Estimated by a model fitted to DFT

[estimated r²SCAN+rVV10] rhombohedral Sr2NBr(10-14)/rhombohedral AlF3(11-20) junction: ideal work of separation = 0.7 J m⁻²
[estimated r²SCAN+rVV10] Ce(111) coating on rutile-type RuO2(110) (remark: this method has passed no lab check, and failed one on pairs that react): ideal work of separation = 5.1 J m⁻²
[estimated r²SCAN+rVV10] orthorhombic Au2O3(110)/cubic IrP3(100) junction: ideal work of separation = 4.7 J m⁻²
[estimated r²SCAN+rVV10] F-43m ZnSe(110) on Pnma Sr3GeO(100): ideal work of separation = 1.4 J m⁻²
[estimated r²SCAN+rVV10] hexagonal BaAl2O4(0001)/orthorhombic Zn2SnO4(001) [spinel (100)] junction: ideal work of separation = 2.2 J m⁻²
[estimated r²SCAN+rVV10] rhombohedral GeTe(11-20)/monoclinic TiS3(001) junction: ideal work of separation = 0.3 J m⁻²
[estimated r²SCAN+rVV10] cubic Ni(100)/hexagonal ZrNi3(10-11) junction: ideal work of separation = 4.3 J m⁻²
[estimated r²SCAN+rVV10] orthorhombic SnS(100)/orthorhombic Cs2S3(110) junction: ideal work of separation = 0.3 J m⁻²
[estimated r²SCAN+rVV10] hexagonal Pt2Si3(0001)/cubic ZrRu(100) junction: ideal work of separation = 4.9 J m⁻²
[estimated r²SCAN+rVV10] Cmmm Nb5B6(010) on P63/mmc Hf(0001): ideal work of separation = 4.5 J m⁻²
[estimated r²SCAN+rVV10] trigonal SrMg2Bi2(10-11)/orthorhombic CsCuO(010) junction: ideal work of separation = 0.5 J m⁻²
[estimated r²SCAN+rVV10] Rh(001) coating on anti-CdI2-type Ta2C(01−11) (remark: this method has passed no lab check, and failed one on pairs that react): ideal work of separation = 5.1 J m⁻²
[estimated r²SCAN+rVV10] CuPd(110) on B-ended AlB2(0001) (aluminium diboride structure) (remark: this method has passed no lab check, and failed one on pairs that react): ideal work of separation = 3.3 J m⁻²
[estimated r²SCAN+rVV10] P-3m1 SiTe2(0001) on P6/mmm NdGa2(10-11): ideal work of separation = 1.3 J m⁻²
[estimated r²SCAN+rVV10] Cmcm ScGe2(001) on Im-3m Fe(110): ideal work of separation = 3.2 J m⁻²
[estimated r²SCAN+rVV10] R3c Ag3AsSe3(11-20) on P42/mnm GeO2(100): ideal work of separation = 0.3 J m⁻²
[estimated r²SCAN+rVV10] Cmcm ZrSi(010) on Fm-3m Pd(100): ideal work of separation = 4.1 J m⁻²
[estimated r²SCAN+rVV10] cubic Fe(100)/orthorhombic PtF4(100) junction (remark: this method failed a lab check: work of separation): ideal work of separation = 2.4 J m⁻²
[estimated r²SCAN+rVV10] tetragonal CoSn2(100)/cubic ZnSe(110) junction (remark: this method failed a lab check: work of separation): ideal work of separation = 0.5 J m⁻²
[estimated r²SCAN+rVV10] cubic Nb(100)/orthorhombic ZrSi2(021) junction: ideal work of separation = 4 J m⁻²
[estimated r²SCAN+rVV10] cubic BaMoO3(110)/trigonal Ba3MgNb2O9(11-20) junction (remark: this method failed a lab check: work of separation): ideal work of separation = 2 J m⁻²
[estimated r²SCAN+rVV10] Co(0001) coating on Nb-terminated aluminium diboride-type NbB2(0001) (remark: this method has passed no lab check, and failed one on pairs that react): ideal work of separation = 5.3 J m⁻²
[estimated r²SCAN+rVV10] orthorhombic ZrSi(010)/tetragonal W2B(211) junction: ideal work of separation = 4.1 J m⁻²
[estimated r²SCAN+rVV10] orthorhombic CuTe(001)/TiSi2(010) (Fddd) junction: ideal work of separation = 0.7 J m⁻²